Estimates, from a fitted model

Columns: ML-estimated lattice parameter a [nm]; ML-estimated bulk modulus [GPa]
Y3Ga2Al3O12 (Ia-3d) | 1.256 180
Ti0.7V0.3S (P63/mmc) | 0.3507 121
Ca1.12Mn0.88C2O6 (R-3) | 0.5043 95
TaAsO$_4$ (I4$_1$/amd) | 0.721 92
HoSnMo$_2$ (Fm$\bar{3}$m) | 0.657 134
HgAsF$_6$ (R$\bar{3}$) | 0.5862 21.1
Zn$_4$Sm$_2$Br$_3$ (Pa$\bar{3}$) | 0.697 41.7
LuCoAsO (P4/nmm) | 0.3787 120
Fe0.88Co2.12O4 (Fd-3m) | 0.845 197
Mo$_2$SiC (P6$_3$/mmc) | 0.3011 245
RbSn4P3O12 (R3c) | 0.988 19.9
Na5Al2 (R-3m) | 0.663 15.9
ZnAlPO$_5$ (P3$_1$21) | 0.724 69
GdNd$_3$B$_4$O$_{12}$ (R32) | 0.942 142
ZnCl$_2$O$_{10}$ (P4$_2$mc) | 0.820 15.0
Si$_2$Ag$_2$Bi (I4/mmm) | 0.4386 71
SrGe$_2$Au$_6$ (Pa$\bar{3}$) | 0.788 98
Ni$_{13}$Pd (Fm$\bar{3}$c) | 0.4895 186
HfC$_{0.9329}$B$_{0.0491}$ (Fm$\bar{3}$m) | 0.4979 243
PrY (P6$_3$/mmc) | 0.3675 35.5
BaBiPd (P6$_3$/mmc) | 0.4723 49.4
PrAuGe (P6$_3$mc) | 0.4433 90
Al$_{0.76}$Ga$_{0.24}$As (F$\bar{4}$3m) | 0.5718 74
Sr$_3$Ir$_4$Si$_4$ (I$\bar{4}$3m) | 0.774 131